Machine-learning estimates, not calculations

* tetragonal TaAs(001) on a cubic SrTiO3(100) substrate: surrogate r2SCAN+rVV10 (remark: this method failed a lab check: work of separation) work of separation W_sep 2.08 J m-2
* orthorhombic NiGe(101) on a cubic ErAs(100) substrate: surrogate r2SCAN+rVV10 work of separation W_sep 1.87 J m-2
* cubic LiTl(110) on a hexagonal MoN(10-11) substrate: surrogate r2SCAN+rVV10 work of separation W_sep 2.01 J m-2
* P21/c HfO2(10-1) on C2/m MgV2O6(001): surrogate r2SCAN+rVV10 work of separation W_sep 1.59 J m-2
* cubic ScPt(110) on an orthorhombic CsS(010) substrate: surrogate r2SCAN+rVV10 (remark: this method failed a lab check: work of separation) work of separation W_sep 1.23 J m-2
* hexagonal NbAu2(10-10) on an orthorhombic KO(111) substrate: surrogate r2SCAN+rVV10 (remark: this method failed a lab check: work of separation) work of separation W_sep 3.65 J m-2
* trigonal Ag2F(01-11) on a tetragonal CaZnF4(112) substrate: surrogate r2SCAN+rVV10 (remark: this method failed a lab check: work of separation) work of separation W_sep 0.73 J m-2
* Ta-terminated aluminium diboride-type TaB2(0001) with a CuPd(110) overlayer: surrogate r2SCAN+rVV10 (remark: this method has passed no lab check, and failed one on pairs that react) work of separation W_sep 4.85 J m-2
* P63/mmc PdTe(0001) on R3m InSe(0001): surrogate r2SCAN+rVV10 (remark: this method failed a lab check: work of separation) work of separation W_sep 0.86 J m-2
* P6222 NbSi2(10-11) on P4/mmm MnPt(110): surrogate r2SCAN+rVV10 work of separation W_sep 3.35 J m-2
* cubic ScNi2(111) on a tetragonal CoPt(001) substrate: surrogate r2SCAN+rVV10 work of separation W_sep 4.45 J m-2
* cubic Ag(110) on a hexagonal Y5Si3(10-10) substrate: surrogate r2SCAN+rVV10 work of separation W_sep 2.29 J m-2